Estimated by a model fitted to DFT

ML-HSE06 gives C on O's site next to Ga on O's site in cubic Sc2O3 (Ia-3) an E_bind (E_F = E_v + E_g/2, positive if bound) of 3.43 eV. ML-estimated HSE06 predicts that the Be–Zr complex (BeIn–ZrIn) in zincblende InP (#216) has an E_bind (Be_In′ + Zr_In• → (Be_In–Zr_In)×, positive if bound) of 0.28 eV.